{"formula": "Ti-Hf-O glass (cation ratio Ti:Hf = 70:30)", "xc": "ML-r²SCAN with HSE06's shift", "remark": "a learned potential made the glass; this method failed a lab check", "predicted Tauc gap [eV]": 4.10}
{"formula": "SrSiON glass (30.6 at.% Sr, 17.9 at.% Si, 21.6 at.% O and 29.9 at.% N)", "xc": "ML-r²SCAN with HSE06's shift", "remark": "a learned potential made the glass; this method failed a lab check", "predicted Tauc gap [eV]": 3.17}
{"formula": "amorphous Si57Nb43 oxide", "xc": "ML-r²SCAN with HSE06's shift", "remark": "a learned potential made the glass; this method failed a lab check", "predicted Tauc gap [eV]": 4.64}
{"formula": "amorphous Ag21In5Se74", "xc": "ML-r²SCAN with HSE06's shift", "remark": "a learned potential made the glass; this method failed a lab check", "predicted Tauc gap [eV]": 0.76}
{"formula": "silicon yttrium aluminum oxide glass (Y/(Si+Y+Al) = 0.24, Al/(Si+Y+Al) = 0.04)", "xc": "ML-r²SCAN with HSE06's shift", "remark": "a learned potential made the glass; this method failed a lab check", "predicted Tauc gap [eV]": 6.60}
{"formula": "hafnium tungsten indium gallium oxide glass (W/(Hf+W+In+Ga) = 0.16, In/(Hf+W+In+Ga) = 0.13, Ga/(Hf+W+In+Ga) = 0.04)", "xc": "ML-r²SCAN with HSE06's shift", "remark": "a learned potential made the glass; this method failed a lab check", "predicted Tauc gap [eV]": 4.17}
{"formula": "tellurium hafnium zinc oxide glass (Hf/(Te+Hf+Zn) = 0.26, Zn/(Te+Hf+Zn) = 0.19)", "xc": "ML-r²SCAN with HSE06's shift", "remark": "a learned potential made the glass; this method failed a lab check", "predicted Tauc gap [eV]": 3.82}
{"formula": "zinc germanium indium gallium oxide glass (Ge/(Zn+Ge+In+Ga) = 0.3, In/(Zn+Ge+In+Ga) = 0.21, Ga/(Zn+Ge+In+Ga) = 0.18)", "xc": "ML-r²SCAN with HSE06's shift", "remark": "a learned potential made the glass; this method failed a lab check", "predicted Tauc gap [eV]": 2.88}